Surrogate-model predictions

Crystal  Functional  Remark  Work of separation W_sep [J m-2]
Pm-3m ZrRu(110) on Pnma SrZrO3(001)  ML-r2SCAN+rVV10  this method failed a lab check: work of separation  2.4
orthorhombic TiGe₂(111) grown on β-WP₂(021)  ML-r2SCAN+rVV10  -  1.4
cubic MgAl₂O₄(100) grown on orthorhombic Sc₂Se₃(001)  ML-r2SCAN+rVV10  -  1.5
orthorhombic PdSi(111) grown on cubic TiC(100)  ML-r2SCAN+rVV10  -  2.6